TaSi2–β-Ga2O3(-201) interface
functional: ML-r2SCAN with HSE06 band edges
remark: this method failed a lab check
electron barrier: 0.0 eV